The numbers that follow are not calculations or measurements: all are machine-learned estimates of what the specified method would give. Some random noise has been added.

The value we adopt for the ML-estimated DFT (r2SCAN) interfacial dopant segregation energy of a substitutional Ga atom at the boundary between Si(110) and a film of FeCo₂Si (remark: an idealized interface) is -0.7 eV.
In the ML-estimated DFT (r2SCAN) description of an interstitial N atom at the boundary between Si(100) and a film of ScAs (remark: an idealized interface), the interface segregation energy is -2.2 eV.
The energy of segregation (dopant at the optimal interface site minus dopant in the semiconductor) that ML-estimated DFT (r2SCAN) assigns to an interstitial Mo atom at the buried interface of Au-covered Ge(100) (remark: an idealized interface) is -1.8 eV.
For the Ta (bcc)/Ge(111) interface with As on the Ge sublattice (remark: an idealized interface), the minimum segregation energy (interface minus semiconductor interior, at the most favourable site) expected from ML-estimated DFT (r2SCAN) is -1.6 eV.
If ML-estimated DFT (r2SCAN) is used for an interstitial C atom at the interface of SiGe(100) with an overlayer of Mo (remark: an idealized interface), the resulting interface segregation energy (lowest-energy interface site minus semiconductor bulk site) is -2.3 eV.
As for substitutional Se at the interface between Re and Si(111) (remark: an idealized interface), the dopant segregation energy (best interface site relative to the semiconductor interior, negative if the interface is preferred) with ML-estimated DFT (r2SCAN) comes out at -1.9 eV.
The segregation energy (best interface site versus semiconductor bulk, negative values favour pile-up) obtained with ML-estimated DFT (r2SCAN) for N occupying one Ge site at the interface of YSi (CrB type) on Ge(100) (remark: an idealized interface) is about -3.40 eV.
With the ML-estimated DFT (r2SCAN) functional, the best-site segregation energy for Au at an interstitial site located at the Si(100)/Sr boundary (remark: an idealized interface) works out to -4.2 eV.
ML-estimated DFT (r2SCAN) predicts the interfacial segregation energy for Bi on the Ge sublattice located at the Ge(100)/PdCu (relaxed from COD 9008813) boundary (remark: an idealized interface) to be -1.6 eV.
The ML-estimated DFT (r2SCAN) functional places the dopant segregation energy (best interface site relative to the semiconductor interior, negative if the interface is preferred) for a substitutional Mg atom located at the SiGe(110)/La boundary (remark: an idealized interface) at about -1.34 eV.
In ML-estimated DFT (r2SCAN), the dopant segregation energy associated with the S-on-Si substitution where TiGa₃ (relaxed from COD 1533859) meets Si(100) (remark: an idealized interface) is about -1.7 eV.
The table lists the ML-estimated DFT (r2SCAN) segregation energy per dopant atom for one Mn atom in an interstitial position at the junction of Hf₃Si₂ (U3Si2 type) and Si(100) (remark: an idealized interface) as -2.1 eV.
We report the ML-estimated DFT (r2SCAN) segregation energy for Bi occupying one Si site at the Si(100) face beneath a layer of PdGa₅ (relaxed from COD 1522867) (remark: an idealized interface) as about -1.7 eV.
This section concerns Zn occupying one Ge site at an interface site in the a-Al₂Si₂O₇/Ge(100) stack (remark: an idealized interface; a learned potential made the glass), whose interface segregation energy (referenced to the dopant inside the semiconductor, negative if the best interface site attracts it) in ML-estimated DFT (r2SCAN) is about -2.04 eV.
In this work, the dopant segregation energy (best interface site relative to the semiconductor interior, negative if the interface is preferred) for Pd at an interstitial site at the boundary between Si(111) and a film of Fe₃Si (remark: an idealized interface) at the ML-estimated DFT (r2SCAN) level is -2.4 eV.
Going by ML-estimated DFT (r2SCAN), the energy of segregation (dopant at the optimal interface site minus dopant in the semiconductor) for substitutional As on the Si site at the boundary between Si(110) and a film of Ni₃Ge (remark: an idealized interface) should be -0.6 eV.
What does ML-estimated DFT (r2SCAN) give for the interface segregation energy (lowest-energy interface site minus semiconductor bulk site) of an interface between Mo₃Ge and SiGe(110) containing an interstitial Li atom (remark: an idealized interface)? -0.88 eV.
The value we adopt for the ML-estimated DFT (r2SCAN) segregation energy per atom (most stable interface position minus a position inside the semiconductor) of ZrC on Si(110) with the Sb-on-Si substitution at the interface (remark: an idealized interface) is -1.1 eV.
